Rough figures, taken from calculations and perturbed at random.

Method: approximate DFT (r2SCAN); property: E_m in the (0 0 1) plane; structure: Re migration by the vacancy mechanism in Ti (P63/mmc, hcp, on Ti's site, paired with a vacancy of Ti); value: 0.7 eV.
Within the approximate r2SCAN (Ansatz, on a learned potential's structure, grain ang: 15, mesh ang: 48, relaxed ang: 10) approximation, the segregation energy normalized by the number of defects for a (10-12) grain boundary in ruthenium where C occupies void 3 and S replaces the host atom at the compressed site takes the value -0.82 eV.
Within the approximate DFT (r2SCAN) approximation, the upper-bound migration barrier for 3D percolation for P migration by the vacancy mechanism in InGaAs2 (P-4m2, ordered zinc-blende, on As's site, paired with a vacancy of As, charge +1) takes the value about 2.81 eV.
Checked the approximate HSE06 + spin-orbit coupling (Ansatz) electron injection barrier shift for silicon contacted by amorphous Co0.50Si0.50 (sample 2) with Se in place of Si at site 1 of plane 2 (4 neighboring Si atoms) and got -0.82 eV.
The entry for the Al_Zn–F_i center in InGaZnO4 (P2/m, monoclinic, long-range-ordered alloy) (remark: F_i can rearrange into a lower defect) records the approximate hybrid DFT (HSE06) binding energy (neutral pair from neutral constituents, positive = bound) as 2.8 eV.
Next is B vacancy in BN (F-43m), where approximate PBE0 puts the (-/2-) double acceptor level above the valence band at about 3.23 eV.
The value we adopt for the approximate DFT (r2SCAN) upper limit of the migration energy within the (0 1 0) plane of potassium hopping between interstitial positions in ordered ferroelectric Hf0.5Zr0.5O2 (Pc, monoclinic, 1+ charge state) is 1.77 eV.
